Machine-learning estimates, not calculations

{"compound": "beta-Ga₂O₃", "system": "Mn-vacancy pair (MnGa–VGa)", "method": "ML-predicted HSE06", "E_bind for neutral defects (positive = bound) [eV]": 1.1}